Estimated by a model fitted to DFT

[ML-predicted r²SCAN+rVV10] D8m W5Si3(110)/cubic LaPb3(110) junction: work of separation per unit area = 2.4 J/m²
[ML-predicted r²SCAN+rVV10] body-centered cubic Ta(111)/orthorhombic PtO2(010) junction (remark: this method failed a lab check: work of separation): work of separation per unit area = 6.5 J/m²
[ML-predicted r²SCAN+rVV10] orthorhombic Hf3AlN(010)/tetragonal CdZnTe2(100) [zincblende (110)] junction (remark: this method failed a lab check: work of separation): work of separation per unit area = 2.1 J/m²
[ML-predicted r²SCAN+rVV10] Pm-3m LuPd(110) on Fm-3m ErAs(100): work of separation per unit area = 1.7 J/m²
[ML-predicted r²SCAN+rVV10] trigonal Ta2C(0001)/hexagonal Cd(10-10) junction: work of separation per unit area = 3.3 J/m²
[ML-predicted r²SCAN+rVV10] orthorhombic NiGe(001)/monoclinic Nb2Se(001) junction: work of separation per unit area = 1.4 J/m²
[ML-predicted r²SCAN+rVV10] inverse perovskite Ti3AlN(110)/tetragonal FePt(100) junction: work of separation per unit area = 5.3 J/m²
[ML-predicted r²SCAN+rVV10] cubic C(100)/orthorhombic Si2N2O(110) junction: work of separation per unit area = 2.8 J/m²